Properties predicted by machine learning for real and hypothetical materials (not simulated directly).

[ML-r²SCAN+rVV10 shifted to the HSE06 gap] C4H3AtO4 (No. 2): long-wavelength Δn = 0.40
[ML-r²SCAN+U shifted to the HSE06 gap] CaV(CO3)2 (R-3): long-wavelength Δn = 0.187
[ML-r²SCAN shifted to the HSE06 gap] RhSrNaF6 (No. 149): long-wavelength Δn = 0.0089
[ML-r²SCAN shifted to the HSE06 gap] HfLi6O5 (No. 107): long-wavelength Δn = 0.0215
[ML-r²SCAN shifted to the HSE06 gap] CuMoO4 (C2/m): long-wavelength Δn = 0.163
[ML-r²SCAN+rVV10 shifted to the HSE06 gap] NbRb2Fr3S4F2 (No. 2): long-wavelength Δn = 0.077
[ML-r²SCAN shifted to the HSE06 gap] Mo6ZrCs8O24 (No. 14): long-wavelength Δn = 0.0167
[ML-r²SCAN+rVV10 shifted to the HSE06 gap] Cs3Rb2Nb4Cl15 (P21/c): long-wavelength Δn = 0.074
[ML-r²SCAN+rVV10 shifted to the HSE06 gap] MoReK3H2Br13Cl (No. 11): long-wavelength Δn = 0.28
[ML-r²SCAN shifted to the HSE06 gap] Hf3Mn2S8 (No. 12): long-wavelength Δn = 0.158
[ML-r²SCAN+rVV10 shifted to the HSE06 gap] Sr2NiSe3 (Pnma): long-wavelength Δn = 0.223
[ML-r²SCAN+rVV10 shifted to the HSE06 gap] NaLiReBr6 (P-31c): long-wavelength Δn = 0.0215
[ML-r²SCAN+rVV10 shifted to the HSE06 gap] KInAl2Cl8 (R-3): long-wavelength Δn = 0.0057
[ML-r²SCAN+rVV10 shifted to the HSE06 gap] YTl4InGe9S7 (P21): long-wavelength Δn = 0.127
[ML-r²SCAN+U+rVV10 shifted to the HSE06 gap] CrCu2TlCl8 (No. 2): long-wavelength Δn = 0.33
[ML-r²SCAN+rVV10 shifted to the HSE06 gap] Si10H14N2O6S2 (No. 14): long-wavelength Δn = 0.083
[ML-r²SCAN+rVV10 shifted to the HSE06 gap] K4YbSi2BiTe4S5 (No. 1): long-wavelength Δn = 0.39
[ML-r²SCAN shifted to the HSE06 gap] potassium antimony hexafluoride (KSbF6) (No. 148): long-wavelength Δn = 0.0076
[ML-r²SCAN+U shifted to the HSE06 gap] V2Pa3Zr2Se3O20 (No. 14): long-wavelength Δn = 0.100
[ML-r²SCAN shifted to the HSE06 gap] KZnF5 (C2/c): long-wavelength Δn = 0.78
[ML-r²SCAN shifted to the HSE06 gap] SrFrAsO4 (No. 11): long-wavelength Δn = 0.029
[ML-r²SCAN shifted to the HSE06 gap] Al2Ca3N4 (No. 12): long-wavelength Δn = 0.104
[ML-r²SCAN shifted to the HSE06 gap] Y2GeWO8 (No. 82): long-wavelength Δn = 0.071
[ML-r²SCAN shifted to the HSE06 gap] Ag3AuO2 (R-3m): long-wavelength Δn = 0.075
[ML-r²SCAN+U shifted to the HSE06 gap] WNi2O5 (No. 9): long-wavelength Δn = 0.091
[ML-r²SCAN+U+rVV10 shifted to the HSE06 gap] InSrCsCl6 (No. 2): long-wavelength Δn = 0.0130
[ML-r²SCAN+rVV10 shifted to the HSE06 gap] Sn2Ca2O5Cl2 (No. 139): long-wavelength Δn = 0.0161
[ML-r²SCAN+rVV10 shifted to the HSE06 gap] BiLiTeI2 (No. 164): long-wavelength Δn = 0.159
[ML-r²SCAN+rVV10 shifted to the HSE06 gap] Tl5NaCl6 (No. 12): long-wavelength Δn = 0.0089
[ML-r²SCAN+rVV10 shifted to the HSE06 gap] stibiocolumbite (NbSbO4): long-wavelength Δn = 0.100
[ML-r²SCAN+U shifted to the HSE06 gap] AgCu4Ta3O12 (P-1): long-wavelength Δn = 0.115
[ML-r²SCAN+U shifted to the HSE06 gap] Cr2Sr3O7 (No. 8): long-wavelength Δn = 0.254